Surrogate-model predictions

Q: What does estimated HSE06 give for Sc occupying one Ga site and S occupying one O site side by side in β-Ga2O3 [C2/m] (remark: shallow levels aren't counted)?
A: The energy of the +4/+2 transition above the valence band top is 1.23 eV.

Task: estimate the ML-HSE06 result for C substituting for O in the first coordination shell of Na substituting for Hf in ferroelectric orthorhombic HfO2.
Answer: binding energy (positive if they attract) (C_O(-2) + Na_Hf(-3) → C_O–Na_Hf(-5)) -1.45 eV